Predictions of a model fitted to DFT (not first-principles results).

Within ML-r²SCAN+U, Ba<sub>3</sub>Mg<sub>2</sub>Ti<sub>20</sub>Fe<sub>5</sub>O<sub>50</sub> in Amm2, No. 38 is found to have an electron effective mass of 7 electron masses. Within ML-r2SCAN, Ba<sub>6</sub>N<sub>3</sub>BrF<sub>2</sub> in P-3m1, No. 164 is found to have an electron effective mass of 0.6 electron masses. Within ML-r2SCAN, Pd/S site exchange in palladium sulfide (PdS) in P4<sub>2</sub>/mmc, No. 131 (charge: 0) is found to have an energy to exchange two nearby atoms of 3.7 eV. Within ML-r²SCAN+U, Ca<sub>2</sub>Cr<sub>3</sub>O<sub>8</sub> in P-1, No. 2 (remark: without LO-TO splitting) is found to have a highest zone-center phonon of 692 cm⁻¹. Within ML-r2SCAN, a (130)-oriented surface of Nb<sub>2</sub>ReCoSi<sub>3</sub> in Cmcm, No. 63 is found to have a work function of 4.5 eV. Within ML-r2SCAN, a (010)-oriented surface of NaHoSiO<sub>4</sub> in Pnma, No. 62 (remark: 4f levels left out) is found to have an ionization energy of 5.6 eV. a film of W<sub>3</sub>Zr on amorphous SiO<sub>2</sub> was studied in ML-r2SCAN (remark: a learned potential made the glass; this method failed a lab check), where its effective work function equals 3.9 eV. Within ML-HSE06+SOC, InP0.875Sb0.125/InAs0.875Sb0.125 on GaSb(001) (remark: this method failed a lab check) is found to have an electron barrier from the first layer into the second of -0.4 eV. Within ML-r2SCAN, Ga and Co on each other's sites in GaCo3 in Pm-3m (charge: 0) is found to have an energy to exchange two nearby atoms of 0.5 eV. Ti<sub>3</sub>AlC (100) with a Zr<sub>3</sub>Ge (110) overlayer was studied in ML-r²SCAN+rVV10 (remark: this method failed a lab check), where its work of separation equals 3.7 J/m². A (101)-oriented surface of V<sub>3</sub>Cr<sub>7</sub>Fe<sub>4</sub>Co<sub>5</sub> in P4/nmm, No. 129 was studied in ML-RPBE, where its adsorption energy of H by RPBE equals -0.7 eV. SnSe<sub>2</sub> monolayer supported on NiSi<sub>2</sub> (111) was studied in ML-r²SCAN+rVV10 with HSE06 band edges (remark: this method failed a lab check), where its electron barrier equals 0.0 eV. Cu2IrGa in P4/mmm was studied in ML-r2SCAN, where its predicted band gap equals 0.0 eV. A (141)-oriented surface of TiV<sub>2</sub>Te<sub>2</sub>Se<sub>2</sub> in Immm, No. 71 was studied in ML-r2SCAN, where its work function equals 4.7 eV. CsKGe2BiSb in C2221 (at 300 K) was studied in ML-r2SCAN, where its isotopically pure lattice thermal conductivity equals 0.28 W/(m K). A (11-20)-oriented surface of painite (CaAl<sub>9</sub>ZrO<sub>15</sub>(BO<sub>3</sub>)) (from the bulk band edges) was studied in ML-r2SCAN, where its ionization energy equals 6.8 eV.